Surrogate-model predictions

Within surrogate HSE06 hybrid DFT, the complex formed by a P dopant on a Ti site and a Mg dopant on a Ti site (PTi–MgTi) in anatase (titania) is found to have a pair binding energy (neutral defects, positive means attraction) of 2.81 eV.
Within ML-estimated HSE06 hybrid DFT, the complex formed by the B vacancy and an Y dopant on a B site (VB–YB) in hexagonal boron nitride is found to have a pair binding energy (Y_{B}[0] + V_{B}[0] -> (Y_{B}–V_{B})[0], positive means attraction) of 3.86 eV.
Within ML-predicted HSE06 hybrid DFT, Be on Al's site next to Fe on Al's site in wurtzite AlN [P63mc] (remark: shallow levels aren't counted) is found to have a donor level (+/0) above Ev of 0.27 eV.
The complex formed by the O vacancy and a P dopant on an O site (VO–PO) in hexagonal lanthanum(III) oxide was studied in ML-estimated HSE06 hybrid DFT (remark: shallow levels aren't counted), where its acceptor ionization energy (0/-) equals 4.43 eV.
Within ML-HSE06 hybrid DFT, the complex formed by a Ga dopant on a Si site and a Fe dopant on a Hf site (GaSi–FeHf) in zircon-type hafnium orthosilicate (remark: shallow levels aren't counted) is found to have a triple acceptor level (2-/3-) above Ev of 4.76 eV.
Within ML-predicted r2SCAN meta-GGA, interstitial Fe diffusion in dicopper oxide [Pn-3m] (cuprite, q = 0) is found to have a migration barrier of 0.49 eV.
Within ML-estimated HSE06 hybrid DFT, interstitial Cr next to interstitial N in diamond cubic Si [Fd-3m] (remark: shallow levels aren't counted) is found to have a donor level (+/0) above Ev of 0.42 eV.
Interstitial Hf diffusion in zirconium oxide [P2_1/c] (monoclinic, q = 0) was studied in surrogate r2SCAN meta-GGA, where its migration barrier equals 2.38 eV.